Estimates, from a fitted model

# ML-estimated Debye temperature [K]; ML-estimated bulk modulus [gigapascals]
TeCd₀.₁Si₀.₉ = 209 30
Bi1.65Sn0.35Pd = 159 71
B₂Rh = 593 260
KZn₀.₃Cu₀.₇F₃ (Pm3̄m) = 375 64
GeS0.34Se0.66 (Pnma) = 234 38
Li₆Si₃Ni₈Pd₉Pt = 303 150
IrSi2 = 307 200
Bi₄Pt₃S₃ = 177 100
ReMoSi = 351 270
cerium diphosphide = 344 79
NaAl0.98Ga0.02Si = 376 42
Co2TaIr2 = 377 290
LaCdEu2Sb3 = 191 45
BaNi3N = 245 100
LuMn₄Al = 371 110
Ba(YO₂)₂ = 427 120
TaAu = 259 210
AlIrSb = 268 150
Ni₀.₉₉Bi₃Pd₀.₀₁ = 130 49
Ce(Fe3Ta)4 = 364 200
Al₃C₄ = 813 180
Li₂Pd₃In = 255 100
La7Ir2.7Pt0.3 = 158 47
B₀.₀₆Zr₀.₉₄ = 280 100